tetragonal CoPt (001) with a tetragonal MnO$_2$ (100) overlayer | ML-r2SCAN+rVV10 (remark: this method failed a lab check) | work of separation: 3.28 J/m²